Machine-learning estimates:

PbS(111) on SrF2(111), fit 2
functional: ML-r²SCAN+rVV10
remark: this method failed a lab check
ideal work of separation: 0.22 J m-2